Machine-learning estimates, not calculations

β-Ga2O3 [C2/m], Ca_Ga substitution paired with Na replacing a Ga atom; ML-estimated HSE06; Fermi-level-dependent binding energy at the conduction band's bottom -0.78 eV
polar orthorhombic HfO2, Sr at a site normally held by Hf paired with Na at an interstitial site at nearest-neighbour distance; ML-estimated HSE06; pair binding energy for a Fermi level at mid-gap 0.54 eV
wurtzite AlN [P63mc], substitutional Nb on the Al site paired with Li on the Al sublattice at nearest-neighbour distance; ML-estimated HSE06; binding energy (positive if they attract) (Li_Al(0) + Nb_Al(+2) → Li_Al–Nb_Al(+2)) 0.54 eV
diamond, interstitial Be next to a Cr_i interstitial; ML-predicted HSE06; association energy for Be_i(0) + Cr_i(+1) → Be_i–Cr_i(+1) 1.94 eV